Machine-learning estimates, not calculations

Formula; Method; Remark; Separation work [J/m²]
Co (101̄1) (P6₃/mmc)/CaMg₂Bi₂ (0001) (P3̄m1) stack; estimated r2SCAN+rVV10; this method failed a lab check: work of separation; 1.64
CoSi₂ (110) (Fm3̄m)/Ni₂In₃ (0001) (P3̄m1) stack; estimated r2SCAN+rVV10; -; 2.25
Ir (100) (Fm3̄m)/Zr₅Te₄ (110) (I4/m) stack; estimated r2SCAN+rVV10; -; 2.93
P4/mmm MnGa(001) on Fm-3m Ag(110); estimated r2SCAN+rVV10; -; 2.63
TlF₃ (010) (Pnma)/AgGaTe₂ (110) (I4̄2d) stack; estimated r2SCAN+rVV10; -; 0.8
Ta₂C (101̄0) (P3̄m1)/TaNi₃ (100) (Pmmn) stack; estimated r2SCAN+rVV10; -; 5.47
CdS (112̄0) (P6₃mc)/In₂Ge₂O₇ (010) (C2/m) stack; estimated r2SCAN+rVV10; -; 0.93
Cmcm Pd3Te2(010) on P4/mmm NbIr(110); estimated r2SCAN+rVV10; -; 3.23